Values estimated by a neural network for materials that may not exist.

With ML-r2SCAN, we obtain for a ScNiSi contact to 4H-SiC(0001) an interfacial energy γ of 1.7 J m⁻².
Calculations on an IrGe contact to N-terminated diamond(110) with ML-r2SCAN yield an interfacial energy γ of 5.1 J m⁻².
Calculations on Zr3Si2 on AlGaN2(0001) with ML-r2SCAN yield an interfacial energy γ of 0.2 J m⁻².
Calculations on a PdCu3 contact to In2AsP(001) with ML-r2SCAN yield an interfacial energy γ of 0.6 J m⁻².